Surrogate-model predictions for materials that may not exist (not simulated directly).

Formula & Symmetry & Functional & Remark & Result \\
\hline
La$_{2}$RhAlGa intermetallic & P2$_{1}$/m & ML-r2SCAN & - & energy of formation -0.7 eV per atom \\
a-SiO$_{2}$/(Na,Yb)O$_{x}$/a-HfO$_{2}$ (Na:Yb = 50:50 in the interlayer) & - & ML-r2SCAN & a learned potential made the glass; this method failed a lab check; the HfO2 is largely crystalline & threshold shift -1.03 V \\
a-SiO$_{2}$/(Th,Sc)O$_{x}$/a-HfO$_{2}$ (Th:Sc = 75:25 in the interlayer) & - & ML-r2SCAN & a learned potential made the glass; this method failed a lab check; the HfO2 is largely crystalline & threshold shift -0.34 V \\
Na/4H-SiC (0001) interface & - & ML-r2SCAN & - & interface energy 2.0 J/m² \\